compound & symmetry & method & estimated band gap [eV] \\
\hline
Li3FeI5 & P21/m & ML-r2SCAN+U+rVV10 & 2.40 \\